Surrogate-model predictions

According to ML-predicted HSE, F on O's site next to Re on Al's site in α-Al2O3 (R-3c) (remark: shallow levels aren't counted) has a (5+/4+) thermodynamic transition level above the valence band edge of 0.31 eV. According to ML-predicted HSE, the H-P pair (H_Ge–P_Ge) in zinc-blende Si0.5Ge0.5 (chemically ordered alloy) has a binding energy E_b (H_Ge¹⁻ + P_Ge¹⁺ + e⁻ → (H_Ge–P_Ge)¹⁻, positive if bound) of 0.39 eV.